ML estimates for real and hypothetical materials

Within ML-r²SCAN with hybrid band edges, an amorphous Sc0.6Zr0.4O1.7 gate dielectric on 4H-SiC (remark: a learned potential made the glass; this method failed a lab check) is found to have an electron barrier of 0.46 eV.

glassy Ta0.58Li0.32Sc0.1O1.76 was studied in ML-r2SCAN meta-GGA (remark: a learned potential made the glass), where its static dielectric constant equals 17.2.

amorphous Ge35As8S57 was studied in ML-r²SCAN+D3 (remark: a learned potential made the glass), where its formation energy equals -0.21 eV/atom.

Within ML-r2SCAN meta-GGA, a W5Si3 contact to 4H-SiC (000-1) is found to have an interface energy of 2.24 J/m².